Estimated by a model fitted to DFT

Task: estimate the surrogate r2SCAN result for In-site Na with an adjacent In vacancy with charge -5 in In2O3 (Ia-3) (bixbyite).
Answer: rate-limiting migration barrier 1.95 eV

Task: estimate the ML-estimated HSE06 result for S_i, q = 0 in LiTaO3 (rhombohedral).
Answer: activation energy for migration 0.89 eV

Q: What does ML-predicted HSE06 give for Li at a La site next to a C_i interstitial in hexagonal La2O3?
A: The stabilization energy of the pair in Li_La(-1) + C_i(+4) → Li_La–C_i(+3) is 2.19 eV.

Q: What does estimated HSE06 give for one Si atom in place of a host Al atom and substitutional Sn on the Al site on neighbouring sites in α-Al2O3 (remark: shallow levels aren't counted)?
A: The charge transition level (0/-2) below the conduction band minimum is 1.22 eV.